Estimates, from a fitted model

# ML-estimated compression modulus [GPa]; ML-estimated total thermal conductivity [W/(m K)]; ML-estimated formation enthalpy [eV/at.]
Cd3Se2Br2 | 27.6 0.85 -0.8
Ba3W0.15Mo0.85NbO8.5 | 72 1.12 -3.0
cubic Pt0.8Au0.2 (Fm-3m, #225) | 261 48.3 0.05
FeAs4 | 108 5.6 -0.18
Pb2Tb2S7 | 57 0.85 -1.2
MnSc | 76 24.3 -0.16
La0.08Pr0.92Re4Si2 | 195 9.2 -0.42
CuCoC4N4 | 43.0 3.45 0.30
H0.8F1.2 | 8.7 2.83 -1.3
Cu2KS2 | 46.4 5.2 -0.69
Ba2Y0.9La0.1Cu3O6.85 | 111 5.3 -2.1
RuAgGe | 154 7.1 -0.06
Fe2EuSb2 | 36.6 2.51 -0.46
Sc2H6S3O12 | 35.3 2.60 -1.8
SrClBr0.1F0.9 | 53 1.60 -3.5
V2Sr | 53 7.6 0.19